Estimates for ideal, clean interfaces

AuZn(100) on RuAs2(101) by estimated r2SCAN+rVV10 (remark: this method failed a lab check: work of separation) → work of separation 2.3 J/m²
Fdd2 PtF4(010) on C2/c SrAl4O7(100) by estimated r2SCAN+rVV10 → work of separation 1.2 J/m²
Sc(0001) in contact with LiGaO2(010) by estimated r2SCAN+rVV10 (remark: this method failed a lab check: a work of adhesion's change between two substrates) → work of separation 3.6 J/m²
KNO3(11-20) on Sm2O2S(0001) by estimated r2SCAN+rVV10 → work of separation 0.7 J/m²
CuAl2(101) on Pd3B(110) by estimated r2SCAN+rVV10 → work of separation 3.5 J/m²
TmIn3(100) on Al(100) by estimated r2SCAN+rVV10 → work of separation 1.8 J/m²
Ti2AlN(0001) on KErTe2(10-11) by estimated r2SCAN+rVV10 (remark: this method failed a lab check: work of separation) → work of separation 1.4 J/m²
Pt3Sn(111) on OsB2(110) (ruthenium diboride structure) by estimated r2SCAN+rVV10 (remark: this method has passed no lab check, and failed one on pairs that react) → work of separation 3.3 J/m²
PdSi(101) on LaRh(001) by estimated r2SCAN+rVV10 → work of separation 2.6 J/m²
Pmn21 AgCd2GaS4(100) on P21/c ZrO2(11-1) by estimated r2SCAN+rVV10 → work of separation 0.7 J/m²
Ti(10-11) on Ti3AlN(111) by estimated r2SCAN+rVV10 → work of separation 4.9 J/m²
SrPd2(100) on tetragonal YSi2(001) by estimated r2SCAN+rVV10 → work of separation 3.1 J/m²
LiGa(110) on rhombohedral GeTe(11-20) by estimated r2SCAN+rVV10 (remark: this method failed a lab check: work of separation) → work of separation 1 J/m²
fcc Co(111) on HgF2(111) by estimated r2SCAN+rVV10 (remark: this method failed a lab check: work of separation) → work of separation 2.3 J/m²
Zr3O(0001) on Bi2Se3(0001) by estimated r2SCAN+rVV10 (remark: this method failed a lab check: work of separation) → work of separation 2.6 J/m²
Cs2TeCl6(110) on Ba3MgNb2O9(11-20) by estimated r2SCAN+rVV10 → work of separation 0.7 J/m²